Crystal & Space group & Case & Functional & E$_{vac}$ − E$_{F}$ [eV] \\
\hline
ScSb & Fm$\bar{3}$m & (111) surface plane & ML-r2SCAN+rVV10 & 2.9 \\